Predictions of a model fitted to DFT for materials that may not exist (not first-principles results):

ML-DD-RSH-CAM predicts that a substitutional W impurity at the Y site (W(Y)) in IrY3O6 (space group R-3, No. 148) (remark: further charges may be stable) has a transition level above valence band (+1/0) of 2.46 eV.
an ML model of the study of adsorption in HSE06 (starting from r2SCAN's structures) predicts that Ag2Ti4Sc2Te3Se9(0001) (space group P-31m, No. 162) has an adsorption energy of S by HSE06 of 0.94 eV.
ML-r2SCAN meta-GGA gives the (107) surface of LiAu2Ga4 (space group I4/mmm) a work function of 4.15 eV.
ML-r2SCANh predicts that FeAl2CoO3N2 (space group P2_12_12_1, No. 19) has a static dielectric constant of 12.5.
ML-r2SCAN+rVV10 gives the Sc_Sb + Sb_Sc antisite pair in In3Sc4Sb9S24 (space group P2_1/m, No. 11) (charge: 0) an energy to exchange two nearby atoms of 0.19 eV.
ML-r2SCAN+rVV10 with HSE06 band edges predicts that Cr(110) on CuAlO2(01−12) (delafossite structure) has an electron barrier of 1.71 eV.
ML-r2SCAN meta-GGA gives amorphous Zn94Cu6 oxynitride with 59% N (remark: a learned potential made the glass) a static dielectric constant of 14.5.
ML-HSE06 + SOC predicts that the junction between GaAs0.625P0.375 and GaP0.6875Sb0.3125 on a (001) GaAs substrate (remark: this method failed a lab check) has an electron barrier from the first layer into the second of 0.11 eV.
ML-r2SCAN+U and HSE06 predicts that VIn2NaF6 (space group R-3m, No. 166) has a static dielectric constant of 23.1.
ML-r2SCAN with HSE06 band edges predicts that a substitutional Ca impurity at the Li site (Ca(Li)) in LiH4F5 (space group I4_1/a, No. 88) (under the most favorable growth conditions for the defect) (remark: further charges may be stable) has a formation energy with Fermi level in mid gap of 0.75 eV.
ML-r2SCAN meta-GGA predicts that the (015) surface of CsRuIrGeAs (space group Imm2) has a surface energy of 0.71 J/m2.
ML-r2SCAN+rVV10 predicts that the interface between Ta(110) and ZnF2(110) (rutile structure) (remark: this method failed a lab check) has a work of separation of 1.40 J/m².
ML-r2SCAN+rVV10 gives Ga3CuP2Se2 (space group Fmm2, No. 42) a bulk modulus of 81 GPa.
ML-r2SCAN meta-GGA gives Ti3As2 (space group R-3m, No. 166) a plasma frequency of 2.24 eV.
ML-RPBE predicts that the (001) surface of Na16Hg3Te8 (space group P21/m) has an adsorption energy of H by RPBE of 0.49 eV.
ML-r2SCAN+rVV10 predicts that UK2O2Se2 (space group I-4, No. 82) has a formation energy of -2.16 eV/atom.
ML-r2SCAN+rVV10 with HSE06 band edges predicts that a substitutional K impurity at the Cs site (K(Cs)) in PtCs2Cl6 (space group Fm-3m, No. 225) (under the most favorable growth conditions for the defect) (remark: further charges may be stable) has a formation energy with Fermi level in mid gap of 0.22 eV.
ML-r2SCAN meta-GGA gives the (110) surface of MnGaTe2As4 (space group I-42m) a surface energy of 0.30 J/m2.
ML-r2SCAN+rVV10 predicts that CO4SeF2(001) (space group Cmm2, No. 35) has a surface energy of 0.13 J/m2.
ML-r2SCAN meta-GGA predicts that largely disordered Ta3Ba in contact with a-Al2O3 (remark: a learned potential made the glass) has a unrelaxed work of separation of 3.15 J/m².
ML-r2SCAN+rVV10 with HSE06 band edges gives a 3C-Ag(110)/cubic BaS(100) stack (remark: this method failed a lab check) an electron barrier of 0.68 eV.
ML-r2SCAN+rVV10 with HSE06 band edges gives a hexagonal AuSn(10-11)/antifluorite K2Te(110) stack (remark: this method failed a lab check) an electron barrier of 1.13 eV.
ML-r2SCAN+rVV10 predicts that hexagonal Mo2GaC(0001) grown on chalcopyrite CuAlTe2(110) (remark: this method failed a lab check) has a work of separation of 2.54 J/m².
ML-r2SCAN on a learned potential's paths predicts that B hopping between interstitial positions in ErBO3 (space group C2/c, No. 15) (ion charge: 1, path: the easiest) has a migration barrier of 0.91 eV.